# ML estimates for possibly hypothetical materials (not calculations)

Within ML-r2SCAN+D4, Li3SbTe3 (space group Pnma) is found to have a density of 4.4 g/cm³.